Machine-learning estimates, not calculations

crystal	method	remark	ideal work of separation [J/m^2]
Pm-3m YZn (110) grown on P6_3/mmc MoTe2 (0001)	ML-predicted r²SCAN+rVV10	this method failed a lab check: work of separation	1.04
C2/c Li3TaO4 (001) grown on P6_3/mmc InGaO3 (11-20)	ML-predicted r²SCAN+rVV10	-	1.48